Surrogate-model predictions

{"compound": "monoclinic HfO2", "space_group": "P21/c", "system": "complex of Ta occupying one Hf site and a single Fe atom replacing Hf at nearest-neighbour separation", "method": "estimated HSE06", "binding energy (positive if they attract) (Fe_Hf(-1) + Ta_Hf(+1) → Fe_Hf–Ta_Hf(0)) [eV]": 0.29}
{"compound": "4H-SiC", "space_group": "P63mc", "system": "interstitial F as a nearest neighbour of the Mg-on-Si substitution", "method": "ML-estimated HSE06", "pair binding energy for a Fermi level at mid-gap [eV]": 0.91}
{"compound": "Al2O3", "space_group": "C2/m", "system": "W migration by the interstitial mechanism, θ-phase, charge +4", "method": "estimated r2SCAN", "migration energy [eV]": 1.75}